# Output of a DFT surrogate for known or invented materials (not first-principles results)

ML-DFT-r2SCAN run on monoclinic Ca₂IrMgO₆ (P2₁/c, #14), neutral Mg-site vacancy (V_Mg), magnesium-rich environment finished: formation enthalpy = 8.03 eV
ML-DFT-PBEsol run on cubic BCSc₃(110) surface (Pm3̄m, #221) finished: specific surface energy = 1.73 J/m²
ML-r²SCAN, from the Fermi surface run on Y3Ga3AlGe2 (P-62m) finished: directionally averaged Drude plasma energy = 3.60 eV
ML-r²SCAN and r²SCAN+rVV10 run on NaC3O3N3H3Cl (R3m) finished: static dielectric constant κ = 4.39
ML-DFT-r2SCAN run on tetragonal AlSb₂Ti(001) surface (P4/mmm, #123) finished: r²SCAN adsorption energy of F = -1.34 eV
ML-DFT-r2SCAN run on Zr₂Ni/CdZnTe₂ (001) finished: interface energy E_int = 0.02 J/m²
ML-r²SCAN+rVV10 run on Zn (0001) on TiO2-terminated cubic perovskite-type SrTiO₃ (001) (remark: this method failed a lab check) finished: work of separation (WoS) = 0.69 J/m²
ML-DFT-r2SCAN run on RhAgZn4 (C2/m) finished: estimated bandgap energy = 0.00 eV